Surrogate-model predictions for known or invented materials (not simulated directly):

Compound	Symmetry	Case	Method	Remark	Ionization potential [eV]
ordered In0.75Ga0.25N	Pca21	(101) surface plane	ML-r2SCAN+rVV10	-	5.38
Co4S5Zn	I-4m2	(001) surface plane	ML-r2SCAN+rVV10	-	5.43
O5SbV	P21/c	(010) surface plane	ML-r2SCAN+rVV10	-	8.44
HgS4Sc2	Pnma	(101) surface plane	ML-r2SCAN	-	6.00
LaO2ScSe	Cmcm	(023) surface plane	ML-r2SCAN+U	-	4.85
sodium ferrite (NaFeO2)	R3	(10-17) surface plane	ML-r2SCAN+rVV10	-	4.05
GdO4Zr	Pbam	(201) surface plane	ML-r2SCAN+rVV10	-	6.02
BaCu3Re2O12	R3	(11-20) surface	ML-r2SCAN	-	6.84
Ba2Ga2O5	Cmce	(100) surface plane	ML-r2SCAN	-	4.41
AgCrS3Sn	Cmcm	(130) surface plane	ML-r2SCAN+rVV10	-	5.20
PbHoCuSe3	Pnma	(111) surface	ML-r2SCAN	4f levels left out	4.74
Ag2MgSe2SiTe2	C2	(100) surface plane	ML-r2SCAN	-	5.15
RaSnTeO6	P312	(0001) surface	ML-r2SCAN	-	4.47
CaZnSnN2	R-3m	(0001) surface	ML-r2SCAN	-	4.69
ordered Ga0.75Al0.25N	I-42m	(102) surface plane	ML-r2SCAN	-	5.88
Ag2CdSSnTe3	P1	(11-1) surface plane	ML-r2SCAN	-	5.47